| Formula | Space group | System | Theory | Remark | Result |
|---|---|---|---|---|---|
| VB2 on AlGaN2(000-1) | - | - | ML-r2SCAN with HSE06 band edges | this method failed a lab check | n-type SBH 1.65 eV |
| amorphous Nb0.72Ti0.28O2.36 | - | - | ML-r2SCAN | a learned potential made the glass | static dielectric constant ε0 26.3 |
| amorphous Si38Bi31Li21Sr10 oxide | - | - | ML-r2SCAN with HSE06's shift | a learned potential made the glass; this method failed a lab check | estimated optical band gap Eg from the Tauc plot 4.05 eV |
| CsSO3Cl(10-10) slab | R-3c, No. 167 | from the bulk band edges | ML-HSE06 | - | ionisation energy 8.05 eV |
| BeSnAsP | Cc, No. 9 | Sc-for-Sn substitution (Sc_Sn) | an ML model of the study of a defect (r2SCAN, against HSE06's band edges) | further charges may be stable | defect formation energy E_f (EF at midgap, most favorable chemical potentials) 1.54 eV |
| C16H8O8Th | C2/c, No. 15 | - | ML-r2SCAN+rVV10 | - | ΔEf -0.70 eV atom⁻¹ |
| amorphous Al0.55Hf0.38Ti0.07O1.725 | - | - | ML-r2SCAN+rVV10 | a learned potential made the glass | mass density ρm 6.09 g/cm^3 |
| Ag3Pt/a-Al2O3 interface | - | - | ML-r2SCAN | a learned potential made the glass; this method failed a lab check | Φm,eff 4.34 eV |
| BaSrZrFePN2H(001) slab | P4/nmm, No. 129 | - | ML-r2SCAN | - | workfunction 1.46 eV |
| KSc(SO4)2 | C2/m, No. 12 | - | ML-r2SCAN | - | ε∞ (r2SCAN) 2.50 |
| Sr6N3Br2F | P-3m1 | - | ML-r2SCAN | - | bulk modulus K 53 GPa |
| Li4Co3C5 | Pmm2, No. 25 | - | ML-r2SCAN | - | intrinsic resistivity at 300 K 27.2 uOhm cm |
| β-In0.5Al1.5O3/β-Al0.5In0.25Ga1.25O3 heterojunction, strained to β-Al1.5In0.5O3 (001) | - | - | an ML model of a dielectric-dependent hybrid+SOC | this method failed a lab check | VBO (first layer − the second layer) -0.35 eV |
| Rb2ZrSi2O7 | P21/m, No. 11 | - | ML-r2SCAN | - | static εr 9.3 |
| Eu2Cd3Ga6Pd5 | R3m, No. 160 | - | ML-r2SCAN | - | estimated band gap Eg 0.00 eV |
| WSi2O6 | C2/c, No. 15 | - | ML-r2SCAN | - | average linear thermal expansion coefficient at room temperature 3.6 10⁻⁶/K |
| SrNiO2 | Cmcm | Sr migration by the vacancy mechanism, charge: 2, path: the easiest | ML-HSE06 on a learned potential's paths | - | barrier height for migration 1.41 eV |
| MoP15O24 | R-3, No. 148 | - | ML-r2SCAN | - | ΔEf -1.71 eV atom⁻¹ |
| Ca2Si3S | R-3m, No. 166 | - | ML-r2SCAN | - | modulus of rigidity 47.9 GPa |
| Hf3Pb/a-HfO2 interface, interfacial oxygen 4.5 nm⁻² | - | - | ML-r2SCAN | a learned potential made the glass | work of separation W_sep without relaxation 3.45 J m⁻² |
| nickel(II) perrhenate (NiRe2O8) | C2/m, No. 12 | (110) facet, from the bulk band edges | ML-r2SCAN+U+rVV10 | - | ionisation energy 9.05 eV |
| La0.5Y0.5Al0.75Sc0.25O3/SrSn0.25Ti0.75O3 on Ba0.5Pb0.5Zr0.5Ge0.5O3(001) | - | - | an ML model of a dielectric-dependent hybrid+SOC | this method failed a lab check | VBO (first layer − the second layer) -0.14 eV |
| Ir2PdGe | P21/m, No. 11 | neutral Pd-site vacancy (V_Pd), Pd-rich chemical potentials | ML-r2SCAN | - | defect formation energy 0.88 eV |
| La/a-Al2O3 interface | - | - | ML-r2SCAN | a learned potential made the glass; this method failed a lab check | Φm,eff 3.46 eV |